Neural-network predictions for materials that may not exist.

ML-r²SCAN+rVV10 with HSE06 band edges run on P6̄2m Yb₃Si₅(101̄0)/C2/c BiO₂(001) (remark: this method failed a lab check) finished: n-type barrier height = 0.13 eV
ML-r²SCAN+rVV10 with HSE06 band edges run on Pnma Cr₃C(010)/Fm3̄m SrF₂(110), lattice match 2 (remark: this method failed a lab check) finished: n-type barrier height = 2.04 eV
ML-r²SCAN+rVV10 with HSE06 band edges run on Fm-3m VN(100) on Ia-3 Lu2O3(110) (remark: this method failed a lab check) finished: n-type barrier height = 2.02 eV
ML-r²SCAN+rVV10 with HSE06 band edges run on Fm3̄m Au(111)/I4̄2d CuAlS₂(110) (remark: this method failed a lab check) finished: n-type barrier height = 1.91 eV
ML-r²SCAN+rVV10 with HSE06 band edges run on I4₁md NbP(101)/Ia3̄ Dy₂O₃(110) (remark: this method failed a lab check; 4f levels left out) finished: n-type barrier height = 1.84 eV
ML-r²SCAN+rVV10 with HSE06 band edges run on I4/mcm CuAl₂(101)/R3̄c NdAlO₃(101̄4) (remark: this method failed a lab check; 4f levels left out) finished: n-type barrier height = 1.23 eV
ML-r²SCAN+rVV10 with HSE06 band edges run on I4/mmm Y₂BiO₂(001)/P3̄m1 CaZn₂P₂(0001) (remark: this method failed a lab check) finished: n-type barrier height = 0.67 eV
ML-r²SCAN+rVV10 with HSE06 band edges run on Fm3̄m Cu(110)/F4̄3m HgO(110) (remark: this method failed a lab check) finished: n-type barrier height = -0.68 eV
ML-r²SCAN+rVV10 with HSE06 band edges run on P3̄m1 Sb₂Te(0001)/P3̄m1 MgAl₂C₂(0001) (remark: this method failed a lab check) finished: n-type barrier height = 2.22 eV
ML-r²SCAN+rVV10 with HSE06 band edges run on Im-3m W(111) on F-43m MgTe(100) (remark: this method failed a lab check) finished: n-type barrier height = 1.52 eV
ML-r²SCAN+rVV10 with HSE06 band edges run on R3̄m Ti₅Al₂C₃(0001)/P6₃mc AlN(101̄0) (remark: this method failed a lab check) finished: n-type barrier height = 2.39 eV
ML-r²SCAN+rVV10 with HSE06 band edges run on P-3m1 ZrTe2(0001) on F-43m Li2AgSb(100) (remark: this method failed a lab check) finished: n-type barrier height = 1.20 eV
ML-r²SCAN+rVV10 with HSE06 band edges run on P4/nmm ZrS(001)/P3̄m1 MgBe₂N₂(0001), lattice match 3 (remark: this method failed a lab check) finished: n-type barrier height = 3.54 eV
ML-r²SCAN+rVV10 with HSE06 band edges run on Fm3̄m LaSb(100)/F4̄3m AlSb(100) (remark: this method failed a lab check) finished: n-type barrier height = 1.28 eV
ML-r²SCAN+rVV10 with HSE06 band edges run on Im3̄m Mo(110)/F4̄3m ZnTe(110) (remark: this method failed a lab check) finished: n-type barrier height = 0.65 eV
ML-r²SCAN+rVV10 with HSE06 band edges run on Fddd TiGe₂(111)/F4̄3m BP(110), lattice match 2 (remark: this method failed a lab check) finished: n-type barrier height = 1.17 eV
ML-r²SCAN+rVV10 with HSE06 band edges run on Im-3m V(110) on I23 Bi12SiO20(110), fit 2 (remark: this method failed a lab check) finished: n-type barrier height = 1.18 eV
ML-r²SCAN+rVV10 with HSE06 band edges run on P4/mmm TiAl(110) on F-43m BeS(100) (remark: this method failed a lab check) finished: n-type barrier height = 1.65 eV
ML-r²SCAN+rVV10 with HSE06 band edges run on P3̄m1 Sb₂Te(0001)/P6̄2m CaAgP(101̄0) (remark: this method failed a lab check) finished: n-type barrier height = 0.21 eV
ML-r²SCAN+rVV10 with HSE06 band edges run on R-3m PtCoO2(0001) on Fm-3m PbTe(111) (remark: this method failed a lab check) finished: n-type barrier height = -0.42 eV
ML-r²SCAN+rVV10 with HSE06 band edges run on Pnma Co₂Si(001)/R3̄c Ga₂O₃(0001) (remark: this method failed a lab check) finished: n-type barrier height = 1.21 eV
ML-r²SCAN+rVV10 with HSE06 band edges run on Fm3̄m Rh₂P(111)/Pnma Zr₃N₄(100) (remark: this method failed a lab check) finished: n-type barrier height = 0.50 eV
ML-r²SCAN+rVV10 with HSE06 band edges run on Im-3m Nb(100) on F-43m GaP(110) (remark: this method failed a lab check) finished: n-type barrier height = 1.31 eV
ML-r²SCAN+rVV10 with HSE06 band edges run on Cmcm YSi(001)/P4̄m2 InGaP₂(100) [zincblende (110)] (remark: this method failed a lab check) finished: n-type barrier height = 0.87 eV